Calculated results with some random noise added

compound; symmetry; case; method; remark; result
GaAs; -; B_Ga-Zn_Ga pair; approximate DFT-HSE06; -; binding energy (positive if they attract) (between neutral defects) -0.11 eV
m-HfO₂; -; In_Hf-Cuᵢ pair; approximate DFT-HSE06; -; binding energy (positive if they attract) (In_Hf(-1) + Cu_i(+2) → In_Hf–Cu_i(+1)) 1.01 eV
GaN; -; P_N-V_Ga pair; approximate DFT-HSE06; P_N–v_Ga can rearrange into a lower defect; binding energy (positive if they attract) (P_N(0) + v_Ga(-3) → P_N–v_Ga(-3)) 0.89 eV
monoclinic ZrO₂; P2₁/c; Ca_Zr-Ca_Zr pair; approximate DFT-HSE06; -; binding energy (positive if they attract) (Ca_Zr(-2) + Ca_Zr(-2) → Ca_Zr–Ca_Zr(-4)) -0.52 eV
3C-SiC; F-43m; P on Si's site next to P on Si's site; approximate DFT-HSE06; -; binding energy (positive if they attract) (Fermi level at mid-gap) -0.78 eV
Ge; -; As_Ge-Ga_Ge pair; approximate DFT-HSE06; -; binding energy (positive if they attract) (As_Ge(+1) + Ga_Ge(-1) → As_Ge–Ga_Ge(0)) 0.38 eV
Si; -; Te_Si-Nᵢ pair; approximate DFT-HSE06; -; binding energy (positive if they attract) (Te_Si(+1) + N_i(0) → Te_Si–N_i(+1)) 1.88 eV
beta-Ga₂O₃; C2/m; Ca_Ga-Cl_O pair; approximate DFT-HSE06; -; binding energy (positive if they attract) (Ca_Ga(0) + Cl_O(+1) → Ca_Ga–Cl_O(+1)) 0.6 eV
theta-Al2O3; C2/m; Hf on Al's site next to a vacancy of Al; approximate DFT-HSE06; -; binding energy (positive if they attract) (Hf_Al(+1) + v_Al(0) → Hf_Al–v_Al(+1)) 0.28 eV
alpha-quartz SiO2; P3221; Mg on Si's site next to interstitial Na; approximate DFT-HSE06; the host may rearrange around Mg_Si(0); binding energy (positive if they attract) (between neutral defects) 6.78 eV
ordered Hf₀.₅Zr₀.₅O₂; Pc; La_Zr-W_Hf pair, an ordered alloy; approximate DFT-HSE06; "La_Zr–W_Hf(-7) may not be converged; some electrons of La_Zr–W_Hf(-7) may be the host's own; the host may rearrange around La_Zr–W_Hf(-7); some electrons of W_Hf(-6) may be the host's own; W_Hf(-6) may not be converged; the host may rearrange around W_Hf(-6)"; binding energy (positive if they attract) (La_Zr(-1) + W_Hf(-6) → La_Zr–W_Hf(-7)) -0.47 eV
tetragonal GeO₂; -; Si_Ge-V_O pair; approximate DFT-HSE06; -; binding energy (positive if they attract) (Si_Ge(0) + v_O(+2) → Si_Ge–v_O(+2)) 0.01 eV